Learned estimates of DFT results for real and hypothetical materials (not simulated directly).

ML-r2SCAN with hybrid band edges run on single-layer WSe₂ with an amorphous Zn₀.₉Zr₀.₁O₁.₁ overlayer (remark: a learned potential made the glass; this method failed a lab check) finished: electron barrier = 0.01 eV